Learned estimates of DFT results for possibly hypothetical materials (not first-principles results).

TiS2/single-layer MoSe2 contact
functional: ML-r²SCAN+rVV10 with HSE06 band edges
remark: this method failed a lab check
n-type Schottky barrier height: 1.73 eV